Estimates for ideal, clean interfaces

We ran surrogate r2SCAN+rVV10 on Te(10-10) on ZrSiO₄(110) and found that its interfacial work of separation is 0.29 J/m².